Estimates from a network trained on simulations for known or invented materials

ML-r²SCAN+U and HSE06 run on VBiO4 (space group I4_1md) finished: εs = 123
ML-r2SCAN run on film of Hf2Pd on GaAs(110) finished: specific interfacial energy = 0.32 J/m2
an ML model of a dielectric-dependent hybrid + SOC run on PbSnxTi1−xO3 (x = 0.25)/SrSnO3 heterojunction, strained to LaGa0.75Sc0.25O3 (001) (remark: this method failed a lab check) finished: valence band offset (PbSn0.25Ti0.75O3 relative to SrSnO3) = 1.71 eV
ML-r²SCAN+rVV10 run on melt-quenched amorphous Mo–Si (68 at.% Mo and 32 at.% Si, 2.712 g/cc) (remark: a learned potential made the glass) finished: formation energy per atom = 0.11 eV per atom
ML-r²SCAN+U+rVV10 on a learned potential's paths run on TlPuCl5 (space group C2/c), migration of the chlorine vacancy, ion charge: -1, path: the easiest finished: migration energy barrier = 0.40 eV
ML-r²SCAN+rVV10 run on 1L MoSe2 contacted by TiTe2 finished: unrelaxed interfacial cleavage energy = 0.28 J/m2
ML-HSE06 run on Pt5P3Te (space group Cmcm) finished: predicted energy band gap = 0.00 eV
ML-r2SCAN run on Mo2Mn3Au (space group P6_3/mmc) finished: free-carrier plasma frequency = 1.89 eV
ML-r²SCAN with HSE06's shift run on amorphous Hf54Si25Al21 oxynitride with 14% N (remark: a learned potential made the glass; this method failed a lab check) finished: predicted E_Tauc = 4.64 eV
ML-r²SCAN+rVV10 with HSE06 band edges run on KF(100) [Fm-3m]/Mg2Ge(111) [Fm-3m] finished: valence band offset (KF relative to Mg2Ge) = -7.00 eV
ML-r2SCAN run on Ti5WO13 (space group P1), (1-10) facet finished: E_vac − E_VBM = 7.59 eV
ML-r²SCAN+rVV10 run on LiVCl4 (space group C2/m) finished: predicted energy band gap = 0.76 eV
ML-r2SCAN run on VPd2Au (space group Pmmm) finished: free-carrier plasma frequency = 3.66 eV
ML-r2SCAN run on CdFe2S4 (space group Imma), (001) facet finished: E_vac − E_VBM = 5.99 eV
ML-r²SCAN+U run on Cs2NaMn3F12 (space group P1) finished: formation energy = -2.92 eV per atom
ML-r2SCAN run on film of Ga on c-BN(001) finished: specific interfacial energy = 4.28 J/m2